compound & space group & system & functional & result \\
\hline
Rb₂ScBiCl₈ & P1 & - & ML-r2SCAN+rVV10 & mean lattice thermal conductivity with one isotope of each element at 300 K by the Boltzmann equation in r2SCAN 0.4 W/(m K) \\
Al5In5As2P8 & P-4 & at 300 K & ML-r2SCAN+rVV10 & isotopically pure lattice thermal conductivity 23 W/(m K) \\